Estimated by a model fitted to DFT

Compound  Theory  Remark  Result
LaH₂(111) [Fm-3m]/SrMoO₄(101) [I4₁/a] junction  ML-estimated r²SCAN+rVV10  this method failed a lab check: work of separation  work of separation (WoS) 0.76 J/m²
I4/mcm Ir3Si(101) on R-3c Ni3C(01-12)  ML-estimated r²SCAN+rVV10  -  work of separation (WoS) 4.56 J/m²
NaF(001)–RuAl(110) interface  ML-estimated r²SCAN+rVV10  this method failed a lab check: a work of adhesion's change between two substrates  interfacial cleavage energy 0.36 J/m²
Cu(100) [Fm-3m]/Zr(0001) [P6₃/mmc] junction  ML-estimated r²SCAN+rVV10  -  work of separation (WoS) 3.69 J/m²